Estimates, from a fitted model

For each compound: ML-estimated average volume per atom [Å³ per atom]; ML-estimated thermal conductivity [W/(m K)]; ML-estimated melting point [K]; ML-estimated formation enthalpy per atom [eV/atom]; ML-estimated highest phonon frequency ω_max [cm⁻¹]
Fe₄As₄Sr₃O₁₆, 13.54 2.22 1453 -2.07 888
Li₂GeCoSe₄, 22.8 2.60 1042 -0.77 355
Ni₅Se₄I₂O₁₂, 14.76 2.92 1220 -0.99 767
CeBPd₂.₈₅Pt₀.₁₅, 15.05 8.4 1448 -0.67 525
BiCo₂HO₅, 10.57 2.73 1222 -1.27 1571
RbBr₀.₉₄Cl₀.₀₆, 40.4 2.04 932 -2.04 104
Ba3Er2(PSe4)4 (space group Pbcn), 28.1 0.75 1169 -1.14 446
Nd₃SiS₆Br, 23.4 0.87 1580 -1.95 542